ML estimates:

Rb5KO3 (P2/m), (110) surface, from the bulk band edges | ML-r2SCAN meta-GGA | ionisation energy: 1.8 eV
Sr8GeBi5 (I-4, #82) | ML-HSE06 hybrid DFT | estimated electronic band gap: 0.0 eV
CaEu(OH)2Br2 (P3m1, #156) | ML-r2SCAN meta-GGA | estimated electronic band gap: 0.6 eV
NbIr(101) on a Rb2Te(111) substrate, fit 2 | ML-r2SCAN+rVV10 with HSE06 band edges (remark: this method failed a lab check) | ΦBn: 0.1 eV
Al8Tl14Se7Cl8O28 (P-1, #2) | ML-r2SCAN meta-GGA | mh*: 6 m_e
AgV3O8 (P21/m), (101) surface, from the bulk band edges | ML-r2SCAN meta-GGA | ionisation energy: 7.0 eV
ZrZn2/SiGe(110) contact | ML-r2SCAN meta-GGA | interface energy: 0.3 J/m^2
Rb4SnF17 (P4_12_12, #92) | ML-r2SCAN meta-GGA | CBM effective mass: 33 m_e
Y3ScSi3 (Pmc2_1, #26) | ML-DFT (PBEsol) | bulk modulus K: 85 GPa
spinel CdCo2O4, O vacancy hopping, ion charge: -2, path: the easiest | ML-HSE06 on a learned potential's paths | barrier height for migration: 1.3 eV
glassy Al-Si-O-N (cation ratio Al:Si = 68:32, N/(N+O) = 0.2) | ML-r2SCAN+rVV10 (remark: a learned potential made the glass) | Young modulus: 152 GPa
K2GaP2S6 (P21/c) | ML-HSE06 hybrid DFT | estimated electronic band gap: 3.6 eV
RbCuS3 (P21/c) | ML-r2SCAN meta-GGA | bulk modulus K: 18 GPa
Nb, Zr at infinite dilution | ML-r2SCAN meta-GGA | enthalpy of solution from the pure element: 0.4 eV
Pd(100) on a RbNdS2(10-14) substrate | ML-r2SCAN+rVV10 with HSE06 band edges (remark: this method failed a lab check; 4f levels left out) | ΦBn: 1.0 eV
FrSc(CrO4)2 (P-3) | ML-r2SCAN meta-GGA | CBM effective mass: 2.2 m_e
Zn8TeSe2O5 (P-1) | ML-r2SCAN meta-GGA | enthalpy of formation: -1.2 eV/atom
crystalline ZrTaC2 on amorphous Al2O3 | ML-r2SCAN meta-GGA (remark: a learned potential made the glass; this method failed a lab check) | Φm,eff: 3.8 eV
Al3In12GaP16 (P-1, #2) | ML-HSEsol | estimated electronic band gap: 1.9 eV
amorphous Ta0.9Al0.1O2.4/SiGe3 | ML-r2SCAN with hybrid band edges (remark: a learned potential made the glass; this method failed a lab check) | electron tunneling barrier: 1.2 eV
Ca3Zn5 (Cmcm, #63), (1 1 1) slab | ML-r2SCAN meta-GGA | γ_surf: 0.8 J/m^2
Cs2SiTePoS (C2/m, #12) | ML-r2SCAN+rVV10 | mh*: 1.5 m_e
Hf2Ga3/GaSb(110) contact | ML-r2SCAN meta-GGA | interface energy: 1.0 J/m^2
Ba4Sr2Ac2MgO15 (P-1, #2), V_O defect | ML-r2SCAN with HSE06 band edges (remark: further charges may be stable) | acceptor ionization energy (0/-1): 2.3 eV